This document contains no calculations or measurements, only machine-learned estimates of what each named method would give. Some random noise has been added.

Density functional theory with ML-estimated r²SCAN+rVV10 puts the interfacial work of separation for the AgMg(110)/GaN(10-10) (wurtzite type) interface after the addition of sulfur at 13.2 atoms per nm² (remark: this method failed its lab check) at 0.4 J/m2.
Entry for the Pd(111)-on-ZrO2(210) (polar orthorhombic hafnia structure) interface carrying carbon at 12.9 atoms per nm² (remark: this method failed a lab check: a work of adhesion's change between two substrates): ML-estimated r²SCAN+rVV10 relaxed work of separation (cost per unit area of detaching the film, with the impurity on the more favourable face) = 0.59 J/m2.
ML-estimated HSE predicts the binding energy (positive if they attract) (between neutral defects) for a Ni-on-Cu substitution adjacent to a Mo interstitial in cuprite Cu2O to be about 1.1 eV.
With the ML-estimated HSE functional, the stepwise interstitial binding energy for niobium at an interstitial site trapped by the vacancy-centred GaV cluster in diamond-cubic Ge (Fd-3m, cubic) (remark: all defects neutral) works out to 2.7 eV.
Applied to an interstitial zirconium atom paired with aluminum incorporated on the yttrium sublattice in cubic O3Y2, ML-estimated HSE gives the association energy for neutral pair from neutral constituents (energy cost of separating the pair) as 2.4 eV.
In ML-estimated HSE, the vacancy-dopant cluster binding energy (amount by which the neutral cluster lies below all its isolated neutral parts) associated with a single AlP3V defect in diamond-cubic Ge (Fd3̄m) is 4.4 eV.
For the Se_Si substitutional defect at the junction of Zr5Te4 and Si(110) (remark: an idealized interface), the segregation energy expected from ML-estimated r²SCAN is -2.75 eV.
Within the ML-estimated r²SCAN approximation, the bulk-to-interface segregation energy for a single chromium interstitial at the interface of Ge(001) with an overlayer of amorphous La0.6Al0.4O1.5 (remark: an idealized interface; a learned potential made the glass) takes the value -2.6 eV.
If you need the relaxed separation work (lower of the values for leaving the impurity on the film or on the substrate) for Ni(111) on N-ended Ta2N(11-21) (ε-Fe2N type) with 12.7 nitrogen atoms per square nanometre trapped beneath the film (remark: this method has passed no lab check, and failed one on pairs that react), ML-estimated r²SCAN+rVV10 gives 2.3 J/m2.
Note on N on Te's site next to Sn on Zn's site in ZnTe (F-43m): E_b (positive means attraction) for neutral pair from neutral constituents with ML-estimated HSE is 2.8 eV.
Within the ML-estimated r²SCAN approximation, the bulk-to-interface segregation energy for substitutional indium on the Ge site at the interface of Ge(111) with an overlayer of ScPd3 (relaxed from COD 1523568) (remark: an idealized interface) takes the value about -0.7 eV.
